Estimates, from a fitted model

Columns: ML-estimated bandgap [eV]; ML-estimated volume per atom [Å³]
Ga1.84Cu0.16Se2.65 1.94 24.3
LiLaGeS4 3.18 22.4
NdSbPb2O6 2.67 15.02
Cs6I4Se 3.92 48.4
yttrium carbodiimide 4.11 14.42
MoSe1.96S0.04 1.48 20.1
LiNdC4O8 4.22 11.78
H5ClNbO 3.75 11.37
Cu2GeSe2.3S0.7 (Imm2, orthorhombic) 1.06 20.8
Sm0.96Nd0.04AgO2 3.45 17.53
Cs2Fe3I8 (Cm, monoclinic) 2.35 39.0
Rb2NiC2 2.10 24.9
Rb2Zn(SnS3)2 2.74 27.9
Ba0.6SrCd0.4SnTe4 0.98 35.6
K4(HfSe5)3 1.90 28.0
Cs2La2Sb2S9 2.44 29.2